Surrogate-model predictions for real and hypothetical materials:

Calculations on a VN(100) contact to monolayer BiOI with ML-r2SCAN+rVV10 yield a unrelaxed work of separation of 0.4 J/m².
Calculations on a NiSi2(110) contact to monolayer BiOBr with ML-r2SCAN+rVV10 yield a unrelaxed work of separation of 0.3 J/m².
Calculations on monolayer WSi2N4 on Mg(0001) with ML-r2SCAN+rVV10 yield a unrelaxed work of separation of 0.2 J/m².
Calculations on monolayer SnO on V(110) with ML-r2SCAN+rVV10 yield a unrelaxed work of separation of 1.8 J/m².
Calculations on a Sn(100) contact to monolayer antimonene with ML-r2SCAN+rVV10 yield a unrelaxed work of separation of 0.4 J/m².
Calculations on a TaSe2 contact to monolayer GaTe with ML-r2SCAN+rVV10 yield a unrelaxed work of separation of 0.3 J/m².
Calculations on monolayer GaTe on W(100) with ML-r2SCAN+rVV10 yield a unrelaxed work of separation of 3.9 J/m².
Calculations on a NiSi2(111) contact to monolayer WSi2N4 with ML-r2SCAN+rVV10 yield a unrelaxed work of separation of 0.3 J/m².
Calculations on monolayer MoSSe (S side down) on Ni(110) with ML-r2SCAN+rVV10 yield a unrelaxed work of separation of 1.7 J/m².
Calculations on monolayer SnSe on AuIn2(111) with ML-r2SCAN+rVV10 yield a unrelaxed work of separation of 0.6 J/m².
With ML-r2SCAN+rVV10, we obtain for a TaN(100) contact to monolayer ZrS3 a unrelaxed work of separation of 3.9 J/m².
Calculations on monolayer WS2 on In(101) with ML-r2SCAN+rVV10 yield a unrelaxed work of separation of 0.4 J/m².